Estimated by a model fitted to DFT

Calculations on IrGe (001)/La4Ti3O12 (01-12) with surrogate r²SCAN+rVV10 (remark: this method failed a lab check: work of separation) yield a work of interfacial separation of 1.2 J/m2.
With surrogate r²SCAN+rVV10, we obtain for YSb (100)/AlN (10-10) (remark: this method failed a lab check: work of separation) a work of interfacial separation of 1 J/m2.
Calculations on TiRu (111)/Ti3O (0001) with surrogate r²SCAN+rVV10 yield a work of interfacial separation of 5 J/m2.
With surrogate r²SCAN+rVV10, we obtain for Os (0001)/Pt3Ge (112) a work of interfacial separation of 4.1 J/m2.
With surrogate r²SCAN+rVV10, we obtain for BaSnO3 (100)/BaCl2 (100) a work of interfacial separation of 0.8 J/m2.
With surrogate r²SCAN+rVV10, we obtain for R-3c Zr3O(10-11) on R-3m RbLuSe2(10-14) (remark: this method failed a lab check: work of separation) a work of interfacial separation of 0.9 J/m2.
With surrogate r²SCAN+rVV10, we obtain for Au (100)/Be (10-10) a work of interfacial separation of 3 J/m2.
With surrogate r²SCAN+rVV10, we obtain for Ca2PI (10-14)/BaAu2P4 (001) a work of interfacial separation of 0.9 J/m2.
Calculations on SnO2 (110)/TlBiTe2 (0001) with surrogate r²SCAN+rVV10 yield a work of interfacial separation of 0.6 J/m2.
Calculations on Ti (0001) in contact with Nb2C (01−12) with surrogate r²SCAN+rVV10 (remark: this method has passed no lab check, and failed one on pairs that react) yield a work of separation (WoS) of 4.1 J/m2.
With surrogate r²SCAN+rVV10, we obtain for rhombohedral GeTe (11-20)/La3TaO7 (001) a work of interfacial separation of 0.7 J/m2.
With surrogate r²SCAN+rVV10, we obtain for In (101)/MgPd (100) a work of interfacial separation of 2.8 J/m2.
Calculations on Ru (0001) in contact with Na2O (110) with surrogate r²SCAN+rVV10 (remark: this method failed a lab check: a work of adhesion's change between two substrates) yield a work of separation (WoS) of 1.2 J/m2.
Calculations on Ni3Sn4 (001)/AuZn (111) with surrogate r²SCAN+rVV10 yield a work of interfacial separation of 2 J/m2.
Calculations on Im-3m Na(100) on F-43m ZnSe(110) with surrogate r²SCAN+rVV10 (remark: this method failed a lab check: work of separation) yield a work of interfacial separation of 0.6 J/m2.
With surrogate r²SCAN+rVV10, we obtain for LaRh (010)/Ba3Nb2O8 (01-12) (remark: this method failed a lab check: work of separation) a work of interfacial separation of 0.8 J/m2.
Calculations on Ti6Ge5 (010)/ZrSi2 (010) with surrogate r²SCAN+rVV10 yield a work of interfacial separation of 3.1 J/m2.
With surrogate r²SCAN+rVV10, we obtain for YGa2 (10-11)/ZrSi (001) a work of interfacial separation of 2.1 J/m2.
With surrogate r²SCAN+rVV10, we obtain for ZrB2 (11-20)/NbP (001) a work of interfacial separation of 4.1 J/m2.
With surrogate r²SCAN+rVV10, we obtain for I4/mmm WSi2(001) on P42/mnm Bi2MgO6(100) (remark: this method failed a lab check: work of separation) a work of interfacial separation of 4.2 J/m2.
Calculations on Zr3Al3C5 (0001)/Ag (100) with surrogate r²SCAN+rVV10 yield a work of interfacial separation of 2.4 J/m2.
Calculations on Bi (01-15)/CdBr2 (0001) with surrogate r²SCAN+rVV10 (remark: this method failed a lab check: work of separation) yield a work of interfacial separation of 0.2 J/m2.
Calculations on P-6m2 TaN(10-11) on P63mc InN(11-20) with surrogate r²SCAN+rVV10 (remark: this method failed a lab check: work of separation) yield a work of interfacial separation of 3.7 J/m2.
Calculations on SrAg5 (0001)/Cu2HgGeS4 (103) with surrogate r²SCAN+rVV10 (remark: this method failed a lab check: work of separation) yield a work of interfacial separation of 1.5 J/m2.